These calculated values have been blurred a little, so none is exact.

For a system consisting of P-3m1 La2O3(01-11) on Pnma GeSe(100), the approximate r2SCAN+rVV10 with HSE06 band edges conduction-band offset (film minus the substrate) is 1.9 eV.
Estimated valence-band offset (first layer minus the second layer) for the AlSb/InAsSb (Sb fraction 0.1875) heterojunction, pseudomorphic on InAs0.8125Sb0.1875(001) (approximate HSE06+SOC): 0.07 eV.
In this work, the valence-band offset (bottom layer minus the top layer) for MoO3 on Bi2Te3 (remark: unreliable, as it has next to no gap; this method failed a lab check: barrier for holes) at the approximate r2SCAN+rVV10 with HSE06 band edges level is 2.8 eV.
The entry for CaFe2O4-type SrIn2O4(001) covered by cubic RbCaF3(100) records the approximate r2SCAN+rVV10 with HSE06 band edges valence-band offset (film minus the substrate) as -2.79 eV.
Modelling diffusion of interstitial Li in AlN (q=+1) with approximate r2SCAN, one finds that the upper limit of the migration energy for three-dimensional diffusion is 1.9 eV.
For a system consisting of Ga migration by the vacancy mechanism in Ir (Fm-3m, fcc, on Ir's site, paired with a vacancy of Ir), the approximate r2SCAN formation energy of a vacancy is about 1.8 eV.
The value we adopt for the approximate r2SCAN unrelaxed W_sep of a-HfSiO4 with a PbPt metal gate (remark: a learned potential made the glass) is about 0.4 J/m^2.
The change in the band discontinuities (Si0.75Ge0.25 minus silicon) that approximate r2SCAN assigns to C_Ge or C_Si at the Si0.75Ge0.25/Si(110) interface (0.6×10¹⁴ atoms/cm²) (remark: the alloy is an ordered stand-in) is about 0.0 eV.
The entry for diffusion of interstitial Cu in bixbyite In2O3 (q=+1) records the approximate HSE06 3D migration barrier as 0.49 eV.
Here the valence-band offset (first layer minus the second layer) for the Al0.9375Ga0.0625As0.4375Sb0.5625/InAlAs (In fraction 0.5625) heterojunction, pseudomorphic on InP(001) is given by approximate HSE06+SOC as about 0.50 eV.
Density functional theory with approximate r2SCAN+rVV10 with HSE06 band edges puts the ΦBn for the Rh(111)/thortveitite-type Sc2Si2O7(110) interface at 2.42 eV.
